Machine-learning estimates, not calculations

Calculations on a complex of a carbon dopant on an oxygen site and a vacant gallium site (CO–VGa) in beta-gallium(III) oxide with ML-estimated HSE06 yield an E_bind (isolated defects minus complex) for C_O^{+4} + Va_Ga^{-1} -> (C_O-Va_Ga)^{+3} of 6.89 eV. With estimated HSE06, we obtain for a complex of a manganese dopant on a hafnium site and a strontium dopant on a hafnium site (MnHf–SrHf) in polar orthorhombic hafnia (No. 29) (remark: shallow levels aren't counted) a (-3/-4) defect level above the top of the valence band of 3.61 eV. Calculations on Ga on Zr's site next to a vacancy of Zr in monoclinic ZrO2 (P21/c) with ML-HSE06 yield an E_bind (isolated defects minus complex) for Ga_Zr^{0} + Va_Zr^{0} -> (Ga_Zr-Va_Zr)^{0} of 1.01 eV. With surrogate HSE06, we obtain for a complex of a phosphorus dopant on an oxygen site and the oxygen self-interstitial (P_O–O_i) in monoclinic ordered Hf0.5Zr0.5O2 (No. 7) (an ordered alloy) (remark: shallow levels aren't counted) a (+5/+3) defect level below the bottom of the conduction band of 3.76 eV. With ML-estimated HSE06, we obtain for P on C's site next to a vacancy of C in 4H-SiC (P63mc) an E_bind (isolated defects minus complex) for P_C^{+1} + Va_C^{-2} -> (P_C-Va_C)^{-1} of 1.9 eV. With ML-HSE06, we obtain for Ca on Ga's site next to interstitial Cl in wurtzite GaN (P63mc) (remark: shallow levels aren't counted) a (+1/0) defect level above the top of the valence band of 0.29 eV. Calculations on interstitial molybdenum diffusion in anatase titania (No. 141) (+2 charge state) with ML-predicted r²SCAN yield a migration barrier of 1.5 eV. Calculations on a complex of a sodium dopant on a calcium site and a tin dopant on a calcium site (NaCa–SnCa) in cubic calcium fluoride with estimated HSE06 (remark: shallow levels aren't counted) yield a (-2/-3) defect level above the top of the valence band of 8.76 eV. Calculations on a complex of a nitrogen dopant on an oxygen site and a silicon dopant on a beryllium site (NO–SiBe) in wurtzite beryllia with ML-estimated HSE06 yield an E_bind (isolated defects minus complex) for N_O^{-1} + Si_Be^{-2} -> (N_O-Si_Be)^{-3} of -0.02 eV. Calculations on interstitial chromium diffusion in zinc telluride (+3 charge state) with ML-predicted HSE06 yield a migration barrier of 1.17 eV. With surrogate HSE06, we obtain for a complex of a silver dopant on an indium site and an iron dopant on an indium site (AgIn–FeIn) in bixbyite indium(III) oxide an E_bind (isolated defects minus complex) for Ag_In^{+1} + Fe_In^{+1} -> (Ag_In-Fe_In)^{+2} of 0.04 eV. Calculations on interstitial nickel diffusion in zinc(II) oxide (+3 charge state) with ML-HSE06 yield a migration barrier of 0.93 eV. With ML-estimated HSE06, we obtain for a complex of carbon in an interstitial position and manganese in an interstitial position (C_i–Mn_i) in silicon an E_bind (isolated defects minus complex) for C_i^{0} + Mn_i^{+1} -> (C_i-Mn_i)^{+1} of 2.13 eV. Calculations on Zn on La's site next to interstitial Cu in rhombohedral LaAlO3 (R-3c) with ML-HSE06 yield an E_bind (isolated defects minus complex) for EF at the VBM of 0.84 eV. Calculations on a complex of a fluorine dopant on an antimony site and a gallium-on-antimony antisite defect (FSb–GaSb) in gallium antimonide with estimated HSE06 (remark: shallow levels aren't counted) yield a (0/-2) defect level below the bottom of the conduction band of 0.16 eV. With surrogate HSE06, we obtain for a complex of copper in an interstitial position and copper in an interstitial position (Cu_i–Cu_i) in α-quartz silicon dioxide (remark: shallow levels aren't counted) a (+3/+2) defect level above the top of the valence band of 0.9 eV. With ML-predicted HSE06, we obtain for Al on In's site next to P on In's site in zinc-blende InP (F-43m) an E_bind (isolated defects minus complex) for EF at the VBM of -0.03 eV. With ML-HSE06, we obtain for a complex of a boron dopant on a gallium site and a fluorine dopant on an oxygen site (BGa–FO) in monoclinic IGZO (No. 10) (an ordered alloy) an E_bind (isolated defects minus complex) for neutral pair from neutral constituents of 0.52 eV. Calculations on a complex of a rhenium dopant on a molybdenum site and sodium in an interstitial position (Re_Mo–Na_i) in 2H-molybdenum disulphide (No. 194) with ML-predicted HSE06 yield an E_bind (isolated defects minus complex) for neutral pair from neutral constituents of -0.04 eV. With estimated r²SCAN, we obtain for diffusion of the Ru_N-Va_N complex in rock salt zirconium mononitride (No. 225) a migration barrier of 4.08 eV. With surrogate HSE06, we obtain for a complex of a hafnium dopant on a zinc site and a magnesium dopant on a zinc site (HfZn–MgZn) in zinc blende ZnS (No. 216) an E_bind (isolated defects minus complex) for Hf_Zn^{+1} + Mg_Zn^{0} -> (Hf_Zn-Mg_Zn)^{+1} of 0.11 eV. With surrogate HSE06, we obtain for Cl on As's site next to In on Ga's site in zinc-blende GaAs (F-43m) an E_bind (isolated defects minus complex) for Cl_As^{+2} + In_Ga^{0} -> (Cl_As-In_Ga)^{+2} of 0.2 eV. Calculations on a complex of a beryllium dopant on an aluminum site and iron in an interstitial position (Be_Al–Fe_i) in θ-aluminum oxide with ML-predicted HSE06 yield an E_bind (isolated defects minus complex) for neutral pair from neutral constituents of 4.5 eV. Calculations on Si on Ce's site next to Y on Ce's site in ceria (CeO2) (Fm-3m) with surrogate HSE06 yield an E_bind (isolated defects minus complex) for EF at midgap of 0.31 eV. Calculations on interstitial vanadium diffusion in rutile stannic oxide (No. 136) (+5 charge state) with surrogate r²SCAN yield a migration barrier of 0.64 eV. Calculations on a complex of a beryllium dopant on a scandium site and a zirconium dopant on a scandium site (BeSc–ZrSc) in C-type scandia with ML-HSE06 (remark: shallow levels aren't counted) yield a (+2/+1) defect level above the top of the valence band of 0.58 eV. With estimated HSE06, we obtain for a complex of an aluminum dopant on a magnesium site and a selenium dopant on an oxygen site (AlMg–SeO) in magnesia (remark: shallow levels aren't counted) a (+1/-1) defect level above the top of the valence band of 6.53 eV. Calculations on interstitial vanadium diffusion in bulk 2H-tungsten disulphide (No. 194) (+2 charge state) with surrogate HSE06 yield a migration barrier of 1.5 eV. With ML-estimated HSE06, we obtain for a complex of a scandium dopant on a gallium site and a vacant arsenic site (ScGa–VAs) in CuAu-I ordered In0.5Ga0.5As (No. 115) (an ordered alloy) an E_bind (isolated defects minus complex) for EF at the VBM of 0.29 eV. With ML-predicted HSE06, we obtain for a complex of a niobium dopant on a tungsten site and a strontium dopant on a tungsten site (NbW–SrW) in 2H-tungsten diselenide an E_bind (isolated defects minus complex) for Nb_W^{-1} + Sr_W^{0} -> (Nb_W-Sr_W)^{-1} of 0.3 eV. With ML-estimated HSE06, we obtain for a complex of a tellurium dopant on an oxygen site and fluorine in an interstitial position (Te_O–F_i) in tetragonal germania an E_bind (isolated defects minus complex) for Te_O^{+4} + F_i^{+1} -> (Te_O-F_i)^{+5} of 1.71 eV. With estimated HSE06, we obtain for a complex of a nitrogen dopant on a tellurium site and a vacant tellurium site (NTe–VTe) in cadmium telluride an E_bind (isolated defects minus complex) for N_Te^{-1} + Va_Te^{0} -> (N_Te-Va_Te)^{-1} of 0.28 eV.